Task: estimate the ML-r2SCAN result for the Zn-Nb-Cr-Mn compound ZnNbCrMn in P2_1/c.
Answer: fractional change in magnetic moment per fractional change in volume 1.27

Task: estimate the ML-r2SCAN result for the hafnium nickel boride HfNi2B2 in I4/mmm.
Answer: fractional change in magnetic moment per fractional change in volume 4.86